Estimated by a model fitted to DFT

formula  system  theory  binding energy E_b (E_F = E_v + E_g/2, isolated defects minus complex) [eV]
monoclinic hafnium oxide  As_Hf-Co_i associate  ML-predicted hybrid DFT (HSE06)  0.4